ML estimates (not first-principles results).

According to ML-r²SCAN, amorphous SiO2/HfO2 with an oxide layer of 75% Mg and 25% Y (remark: a learned potential made the glass; this method failed a lab check; the HfO2 is largely crystalline) has a threshold shift of -0.37 V.
According to ML-r²SCAN, tetragonal Br2NiAu (P4/mmm, no. 123) has a formation energy of -0.2 eV/atom.
According to ML-r²SCAN, tetragonal Al2Mg3Ge3As8 (P-4, no. 81) has a shear modulus of 32 GPa.
According to ML-HSE, orthorhombic SnGa2Se5 (C222_1, no. 20) has an estimated band gap of 1.7 eV.
At the ML-r2SCAN with hybrid band edges level, an amorphous V0.6Al0.4O2.1 gate dielectric on 4H-SiC (remark: a learned potential made the glass; this method failed a lab check) shows an electron barrier of 0.0 eV.
At the ML-r²SCAN level, orthorhombic SnLi3Ge2 (Cmmm, no. 65) shows an estimated band gap of 0.0 eV.
At the ML-r²SCAN level, the (100) surface plane of monoclinic VSc23Y8O48 (P2, no. 3) (from the bulk band edges) shows an ionization energy of 3.6 eV.
According to ML-r2SCAN+rVV10, hexagonal Ag4Mg2LaRb2 (P6/mmm, no. 191) has a shear modulus of 9 GPa.
According to ML-r²SCAN, an amorphous SiO2/HfO2 gate stack with 75% Ta–25% Cs oxide dipole layer (remark: a learned potential made the glass; this method failed a lab check; the HfO2 is largely crystalline) has a threshold shift of -0.80 V.
According to ML-HSE, ThGeO4 (Cmmm) has an estimated band gap of 4.0 eV.
At the ML-DFT-LDA level, tetragonal CrBe4P4 (I4/m, no. 87) shows a formation energy of -0.2 eV/atom.
According to ML-r2SCAN+D3, glassy As0.39Te0.36Se0.18Si0.07 (remark: a learned potential made the glass) has a formation energy of 0.0 eV/atom.
According to ML-r2SCAN+rVV10, a neutral vacant magnesium site (Va_Mg) in cubic ZnMg3Te4 (P-43m, no. 215) (Mg-rich) has a formation energy of 4.3 eV.
According to ML-r²SCAN, the (101) surface plane of monoclinic Ru2CaBa3O9 (P2_1/c, no. 14) has an ionization energy of 2.8 eV.
According to an ML model of a dielectric-dependent hybrid with spin–orbit coupling, AgNbO3/K0.5Na0.5NbO3 on PbTiO3(001) (remark: this method failed a lab check) has an electron barrier from the first layer into the second of 0.1 eV.
According to ML-r2SCAN+rVV10, rhombohedral MgSe (R-3m, no. 166) has a hole mass of 1.1 m_e.